Surrogate-model predictions

## diamond cubic Si (space group Fd-3m, No. 227), defect pair of oxygen in an interstitial position and oxygen in an interstitial position
surrogate HSE06 results
binding energy (positive means attraction) for E_F at the VBM: 0.64 eV

## wurtzite GaN, defect pair of chlorine incorporated on the nitrogen sublattice and phosphorus incorporated on the gallium sublattice
ML-HSE06 results
binding energy (positive means attraction) for Cl_N^2+ + P_Ga^2+ → (Cl_N-P_Ga)^4+: -1.93 eV

## 4H-SiC (space group P63mc), S on Si's site next to Sc on Si's site
ML-predicted HSE06 results
binding energy (positive means attraction) for neutral pair from neutral constituents: 2.69 eV

## wurtzite AlN (space group P63mc), Na on Al's site next to Ti on Al's site
ML-HSE06 results
binding energy (positive means attraction) for Na_Al^- + Ti_Al^+ → (Na_Al-Ti_Al)^0: 0.92 eV

## monoclinic HfO2 (space group P21/c), Lu on Hf's site next to interstitial O
ML-predicted HSE06 results
binding energy (positive means attraction) for Lu_Hf^0 + O_i^2+ → (Lu_Hf-O_i)^2+: 0.68 eV

## β-Ga2O3, defect pair of sulfur incorporated on the oxygen sublattice and nitrogen in an interstitial position
ML-HSE06 results
binding energy (positive means attraction) for S_O^0 + N_i^- → (S_O-N_i)^-: 0.03 eV

## zincblende AlAs, defect pair of beryllium incorporated on the aluminum sublattice and gallium incorporated on the aluminum sublattice
ML-predicted HSE06 results
binding energy (positive means attraction) for Be_Al^- + Ga_Al^0 → (Be_Al-Ga_Al)^-: 0.01 eV

## alpha-quartz SiO2 (space group P3221), Mg on Si's site next to interstitial Cr
estimated HSE06 results
binding energy (positive means attraction) for Mg_Si^2- + Cr_i^0 → (Mg_Si-Cr_i)^2-: 0.72 eV

## zincblende InP (space group F-43m, No. 216), defect pair of germanium incorporated on the indium sublattice and selenium incorporated on the phosphorus sublattice
ML-HSE06 results
binding energy (positive means attraction) for Ge_In^+ + Se_P^+ → (Ge_In-Se_P)^2+: -0.52 eV

## theta-Al2O3 (space group C2/m), Zr on Al's site next to interstitial Be
ML-estimated HSE06 results
binding energy (positive means attraction) for Zr_Al^- + Be_i^0 → (Zr_Al-Be_i)^-: 1.06 eV

## fluorite CaF2, defect pair of germanium incorporated on the calcium sublattice and sodium incorporated on the calcium sublattice
estimated HSE06 results
binding energy (positive means attraction) for Ge_Ca^0 + Na_Ca^- → (Ge_Ca-Na_Ca)^-: 0.15 eV

## 2H-Se2W, defect pair of chlorine incorporated on the selenium sublattice and silicon incorporated on the tungsten sublattice
surrogate HSE06 results
binding energy (positive means attraction) for E_F at the VBM: 0.42 eV